Calculated results with some random noise added

approximate hybrid DFT (HSE06) run on sinoite (disilicon dinitride oxide), defect pair of the N vacancy and a H interstitial defect (remark: v_N–H_i can rearrange into a lower defect; v_N can rearrange into a lower defect) finished: binding energy of the complex (energy cost of separating the pair) for (V_N-Hᵢ)•• from V_N• + Hᵢ• = -0.19 eV
approximate hybrid DFT (HSE06) run on rhombohedral lanthanum aluminate, defect pair of a Ca-on-La substitution and the Al vacancy (remark: the host may rearrange around Ca_La–v_Al(+1); a lower state of Ca_La–v_Al(+1) may be missing; the host may rearrange around Ca_La–v_Al(0)) finished: transition level ε(+/0) measured from the VBM = 0.81 eV
approximate hybrid DFT (HSE06) run on diamond cubic Si (Fd-3m), N on Si's site next to interstitial Ni finished: binding energy of the complex (energy cost of separating the pair) for (N_Si-Niᵢ)• from N_Si• + Niᵢ× = 0.18 eV
approximate hybrid DFT (HSE06) run on IGZO (P2/m), defect pair of antisite Ga on the Zn sublattice and a Hf-on-In substitution, ordered alloy finished: binding energy of the complex (energy cost of separating the pair) for (Ga_Zn-Hf_In)•• from Ga_Zn• + Hf_In• = -0.13 eV
approximate hybrid DFT (HSE06) run on germanium, defect pair of Ga at a substitutional site and Sb at a substitutional site finished: binding energy of the complex (energy cost of separating the pair) for EF at midgap = 0.34 eV
approximate hybrid DFT (HSE06) run on 3C-SiC (F-43m), C on Si's site next to interstitial H finished: transition level ε(+/0) measured from the VBM = 1 eV
approximate hybrid DFT (HSE06) run on gallium nitride, defect pair of a C-on-Ga substitution and a S-on-N substitution finished: binding energy of the complex (energy cost of separating the pair) for (C_Ga-S_N)•• from C_Ga• + S_N• = 0.41 eV
approximate hybrid DFT (HSE06) run on HfZrO4 (Pc), Ti on Hf's site next to interstitial H, an ordered alloy finished: transition level ε(+/0) measured from the VBM = 3.04 eV
approximate hybrid DFT (HSE06) run on quartz-type germanium dioxide, defect pair of a F-on-O substitution and the Ge vacancy (remark: F_O–v_Ge can rearrange into a lower defect) finished: transition level ε(0/-) measured down from the CBM = 2.56 eV
approximate hybrid DFT (HSE06) run on tungstenite (tungsten disulfide) (P6₃/mmc), defect pair of a Cl-on-S substitution and a Mo-on-W substitution (remark: at or just beyond a band edge in HSE06) finished: transition level ε(0/-) measured from the VBM = 1.77 eV
approximate DFT (r2SCAN) run on rhombohedral lithium tantalate (R3c), Ni hopping between interstitial positions, q = +2, unpaired electrons: 2 finished: E_mig within the (0 0 1) plane = 1.92 eV
approximate hybrid DFT (HSE06) run on α-quartz SiO2 (P3221), Sn on Si's site next to a vacancy of O (remark: the host may rearrange around Sn_Si–v_O(-2)) finished: binding energy of the complex (energy cost of separating the pair) for (Sn_Si-V_O)′′ from Sn_Si′ + V_O′ = 2.71 eV
approximate hybrid DFT (HSE06) run on carbon (Fd-3m), defect pair of O at a substitutional site and S at a substitutional site finished: binding energy of the complex (energy cost of separating the pair) for (O_C-S_C)•• from O_C× + S_C•• = 2.63 eV
approximate hybrid DFT (HSE06) run on alpha-Al2O3 (R-3c), Hf on Al's site next to Zn on Al's site finished: transition level ε(+/0) measured down from the CBM = 7.95 eV
approximate hybrid DFT (HSE06) run on cubic yttrium oxide, defect pair of a H interstitial defect and a native O interstitial finished: binding energy of the complex (energy cost of separating the pair) for Fermi level at the host's own trapped hole's level = -0.61 eV
approximate hybrid DFT (HSE06) run on monoclinic ZrO2 (P21/c), Mg on Zr's site next to Nb on Zr's site (remark: the host may rearrange around Mg_Zr–Nb_Zr(+2); the host may rearrange around Mg_Zr(+1)) finished: binding energy of the complex (energy cost of separating the pair) for (Mg_Zr-Nb_Zr)•• from Mg_Zr• + Nb_Zr• = 0.31 eV